# Estimates from a network trained on simulations (not simulated directly)

When a (101)-oriented surface of ZnGe2Sb2 (C2/m, #12) is calculated with ML-r2SCAN+rVV10, the surface formation energy is 0.64 J/m^2.
We ran ML-DFT (r2SCAN) on a (100)-oriented surface of NbV2Pt9 (P4/mmm, #123) and found that its surface formation energy is 2.24 J/m^2.
We ran ML-DFT (r2SCAN) on a (001)-oriented surface of YPb2Zn2(GaO4)3 (I41/acd, #142) and found that its surface formation energy is 1.26 J/m^2.
When the (110) surface of Tl12Ru12O41 (Imm2) is calculated with ML-DFT (r2SCAN), the surface formation energy is 0.96 J/m^2.